Estimates for ideal, clean interfaces

crystal; functional; remark; work of separation [J/m²]
Pnma CaZrO3(100) on Fd-3m Mg2GeO4(110); surrogate r2SCAN+rVV10; -; 3.1
Fm-3m Th(100) on I4/mcm Mo5Si3(101); surrogate r2SCAN+rVV10; -; 3.38
Al3Sc (111) deposited on NaCl (110); surrogate r2SCAN+rVV10; this method failed a lab check: a work of adhesion's change between two substrates; 0.44
Fddd TiGe2(010) on P63/mmc Hf(0001); surrogate r2SCAN+rVV10; -; 3.49
cubic ZrN (100) with a cubic TmAu (100) overlayer; surrogate r2SCAN+rVV10; -; 2.24
tetragonal ZrAl3 (101) with a tetragonal Nb3B2 (100) overlayer; surrogate r2SCAN+rVV10; -; 3.87
tetragonal La2O2Te (103) with an orthorhombic V3B4 (110) overlayer; surrogate r2SCAN+rVV10; this method failed a lab check: work of separation; 1.36
P63/m Nb3Te4(10-10) on I41md NbP(001); surrogate r2SCAN+rVV10; -; 2.49
Fm-3m Co2MnSi(111) on R-3c AlF3(10-14); surrogate r2SCAN+rVV10; this method failed a lab check: work of separation; 0.81
P21/m HfSe3(001) on P4/nmm BiOCl(001); surrogate r2SCAN+rVV10; -; 0.22
cubic KMgF3 (100) with a hexagonal MoSe2 (0001) overlayer; surrogate r2SCAN+rVV10; -; 0.36
P-31c Ti3O(10-11) on P63/mmc Hf(10-10); surrogate r2SCAN+rVV10; -; 4.02
cubic FeSi (110) with a rhombohedral RbPrSe2 (10-14) overlayer; surrogate r2SCAN+rVV10; -; 1.02
orthorhombic Ag2BaSnS4 (010) with a face-centered cubic Pd (100) overlayer; surrogate r2SCAN+rVV10; this method failed a lab check: work of separation; 1.81
Pt (001) deposited on tetragonal zirconia-type HfO2 (001); surrogate r2SCAN+rVV10; this method failed a lab check: a work of adhesion's change between two substrates; 1.32
CuPd (110) deposited on Ru-terminated RuSi (111); surrogate r2SCAN+rVV10; this method has passed no lab check, and failed one on pairs that react; 3.31
orthorhombic Ag3Sn (001) with a C49 ZrSi2 (010) overlayer; surrogate r2SCAN+rVV10; -; 2.13
hexagonal MoC (10-10) with a monoclinic Sr2Ru3O10 (10-1) overlayer; surrogate r2SCAN+rVV10; -; 2.64
3C-Ag (100) with a hexagonal Pt2B (0001) overlayer; surrogate r2SCAN+rVV10; -; 2.91
rhombohedral NaTmS2 (10-14) with a rhombohedral Bi2Te3 (0001) overlayer; surrogate r2SCAN+rVV10; -; 0.29
tetragonal Zr2Si (101) with a tetragonal Hf2Ge (101) overlayer; surrogate r2SCAN+rVV10; -; 3.82
tetragonal SrTiN2 (001) with a hexagonal TaSi2 (10-10) overlayer; surrogate r2SCAN+rVV10; this method failed a lab check: work of separation; 2.04
cubic PtSn2 (111) with an A15 W (111) overlayer; surrogate r2SCAN+rVV10; -; 3.16
half-Heusler TaRuSb (110) with a γ-Ni (110) overlayer; surrogate r2SCAN+rVV10; this method failed a lab check: work of separation; 4.13
P2/c MgWO4(010) on Fm-3m LiI(100); surrogate r2SCAN+rVV10; -; 0.28
α-Li2O (111) with a rhombohedral NiS (11-20) overlayer; surrogate r2SCAN+rVV10; this method failed a lab check: work of separation; 0.5
TiN (001) deposited on α-silicon nitride-type Si3N4 (10−10); surrogate r2SCAN+rVV10; this method failed its lab check; 1.67
Im-3m Cr(100) on Pm-3m MgAu(100); surrogate r2SCAN+rVV10; -; 2.65
tetragonal AuI (001) with a bct In (001) overlayer; surrogate r2SCAN+rVV10; this method failed a lab check: work of separation; 0.28
hexagonal Ru (10-11) with a tetragonal CoPt (001) overlayer; surrogate r2SCAN+rVV10; -; 4.89
orthorhombic Cu2GeTe3 (010) with a cubic LaNi2 (110) overlayer; surrogate r2SCAN+rVV10; -; 2.39
cubic Ge (100) with a tetragonal ZrAl3 (001) overlayer; surrogate r2SCAN+rVV10; this method failed a lab check: work of separation; 2.72